Output of a DFT surrogate for known or invented materials (not calculations):

Crystal & Theory & Unrelaxed work of separation W$_{sep}$ [J m⁻²] \\
\hline
SnS$_2$ monolayer in contact with Ru(11$\bar{2}$0) & ML-r²SCAN+rVV10 & 7.4 \\
PdS$_2$ monolayer in contact with Tl(0001) & ML-r²SCAN+rVV10 & 0.5 \\
ZrS$_2$ monolayer in contact with Co(0001) & ML-r²SCAN+rVV10 & 1.4 \\
monolayer phosphorene on PtTe2 & ML-r²SCAN+rVV10 & 0.3 \\
monolayer Sb2Te3 on ZrSiTe & ML-r²SCAN+rVV10 & 0.3 \\
arsenene monolayer in contact with Ni(111) & ML-r²SCAN+rVV10 & 1.7 \\
WS$_2$ monolayer in contact with PdBi$_2$ & ML-r²SCAN+rVV10 & 0.3 \\
WSi$_2$N$_4$ monolayer in contact with IrO$_2$(110) & ML-r²SCAN+rVV10 & 0.5 \\
SnS monolayer in contact with TiTe$_2$ & ML-r²SCAN+rVV10 & 0.3 \\
ZrSe$_3$ monolayer in contact with TiN(110) & ML-r²SCAN+rVV10 & 2.3 \\
HfS$_2$ monolayer in contact with Au(100) & ML-r²SCAN+rVV10 & 0.6 \\
WSi$_2$N$_4$ monolayer in contact with TiS$_2$ & ML-r²SCAN+rVV10 & 0.3 \\